Machine-learning estimates, not calculations

We ran surrogate HSE06 on Si on the Ga site paired with an extra, interstitial K atom in zinc-blende GaP (space group F-43m) (remark: shallow levels aren't counted) and found that its thermodynamic +2/0 level above the valence band is 2.1 eV.
When a vacancy of B next to interstitial Cl in h-BN (space group P63/mmc) is calculated with ML-predicted HSE06 (remark: shallow levels aren't counted), the thermodynamic charge transition level (-1/-2) from the valence band is 4.48 eV.
We ran surrogate HSE06 on C in place of one O atom paired with a Mn_i interstitial in hexagonal La2O3 (remark: shallow levels aren't counted) and found that its transition level for -1/-2 relative to the VBM is 4.32 eV.
When a nearest-neighbor pair of substitutional Ta on the Y sublattice and Al on the Y site in bixbyite Y2O3 is calculated with surrogate HSE06 (remark: shallow levels aren't counted), the thermodynamic -1/-2 level above the valence band is 5.49 eV.
We ran ML-predicted HSE06 on the Ga monovacancy next to Cd on the Ga sublattice in zinc-blende GaSb (remark: shallow levels aren't counted) and found that its -1/-2 charge-state transition energy above the VBM is 0.22 eV.
We ran ML-estimated HSE06 on one K atom in an interstitial position with a single K atom replacing W as its nearest neighbour in bulk 2H-WSe2 (remark: shallow levels aren't counted) and found that its location of ε(-2/-3) above the valence band edge is 1.16 eV.
We ran ML-predicted HSE06 on the 1NN complex of the Ba_Zr substitutional defect with the C_O substitutional defect in monoclinic ZrO2 (space group P21/c) (remark: shallow levels aren't counted) and found that its transition level above valence band (-2/-4) is 4.21 eV.
When interstitial N next to interstitial Ni in α-Al2O3 is calculated with ML-predicted HSE06 (remark: shallow levels aren't counted), the +3/+2 ionization level above the VBM is 1.73 eV.
We ran ML-HSE06 on N at a site normally held by O and a single Sc atom replacing Si side by side in alpha-quartz SiO2 (space group P3221) (remark: shallow levels aren't counted) and found that its thermodynamic charge transition level (+1/0) from the valence band is 1.73 eV.
When substitutional tungsten on the gallium sublattice next to interstitial hydrogen in monoclinic Ga2O3 is calculated with ML-predicted HSE06 (remark: shallow levels aren't counted), the +2/+1 level relative to the VBM is 3.13 eV.
When the Ca_Hf-N_i complex in monoclinic HfO2 is calculated with estimated HSE06 (remark: shallow levels aren't counted), the -1/-3 charge-state transition energy above the VBM is 3.22 eV.
When W occupying one Si site directly beside P substituting for Si in hafnon, HfSiO4 is calculated with ML-HSE06 (remark: shallow levels aren't counted), the +1/-1 thermodynamic level (from VBM) is 5.43 eV.
When a complex of a Hf_In substitution and substitutional nickel on the indium sublattice in cubic In2O3 is calculated with ML-predicted HSE06 (remark: shallow levels aren't counted), the transition level above valence band (+1/0) is 0.89 eV.
We ran estimated HSE06 on a nearest-neighbor pair of Ga substituting for O and substitutional Ca on the Ce sublattice in ceria (CeO2) (remark: shallow levels aren't counted) and found that its +3/+1 charge-state transition energy above the VBM is 2.02 eV.
We ran ML-estimated HSE06 on the first-neighbour pair formed by the Ca-on-In substitution and interstitial C in zinc-blende InP (space group F-43m) (remark: shallow levels aren't counted) and found that its E(+1/0) − E_VBM is 0.84 eV.
We ran ML-predicted HSE06 on Re at a site normally held by Mo paired with substitutional Ge on the Mo site at nearest-neighbour distance in bulk 2H-MoS2 (remark: shallow levels aren't counted) and found that its ε(0/-1) referenced to the valence band edge is 0.34 eV.
We ran ML-HSE06 on the Li_Si-Cu_i complex in sinoite (Si2N2O) (remark: shallow levels aren't counted) and found that its energy of the -1/-2 transition above the valence band top is 2.82 eV.
When the Pd_Ge-Si_Ge pair in germanium is calculated with ML-HSE06 (remark: shallow levels aren't counted), the ε(-1/-2) − E_V is 0.73 eV.
When a V_Ga vacancy next to an extra, interstitial Be atom in wurtzite GaN is calculated with ML-estimated HSE06 (remark: shallow levels aren't counted), the transition level for +2/+1 relative to the VBM is 0.02 eV.
We ran ML-predicted HSE06 on Ag at a site normally held by Si directly beside one C atom in place of a host N atom in beta-Si3N4 (space group P63/m) (remark: shallow levels aren't counted) and found that its thermodynamic charge transition level (-2/-3) from the valence band is 3.92 eV.
We ran estimated HSE06 on Sr at a C site next to a vacant C site in diamond (remark: shallow levels aren't counted) and found that its thermodynamic +2/+1 level above the valence band is 0.17 eV.
We ran surrogate HSE06 on Nb substituting for Sc and substitutional Ti on the Sc site on neighbouring sites in bixbyite Sc2O3 (remark: shallow levels aren't counted) and found that its energy of the +2/+1 transition above the valence band top is 3.72 eV.
We ran estimated HSE06 on a Cr_i interstitial paired with an extra, interstitial Fe atom in Si-I (remark: shallow levels aren't counted) and found that its +1/0 level, VBM-referenced is 1.03 eV.
When substitutional Li on the Zn sublattice paired with Nb substituting for Zn in wurtzite ZnO is calculated with ML-HSE06 (remark: shallow levels aren't counted), the +1/0 ionization level above the VBM is 2.49 eV.